Estimates from a network trained on simulations for real and hypothetical materials (not calculations):

## V (Fm-3m), (100) surface
an ML model of the study of adsorption in HSE06+D4 (starting from r²SCAN+rVV10's structures) results
energy change on sulfur adsorption using the HSE06 hybrid functional with Grimme's D4 dispersion: -3.88 eV

## 4M-yttrium fluoroselenide, point defect Zr_Y
ML-r²SCAN with HSE06 band edges results
remark: further charges may be stable
(+/0) level relative to the valence band maximum: 2.14 eV